Machine-learning estimates for possibly hypothetical materials (not simulated directly):

1. cubic InSb(110)/hexagonal YSi₂(112̄0): ML-r2SCAN+rVV10 (remark: this method failed a lab check) work of separation 0.81 J/m²